Within ML-r2SCAN+rVV10, HfCs2BrCl5 (I4mm) is found to have a predicted band gap E_g of 4.14 eV.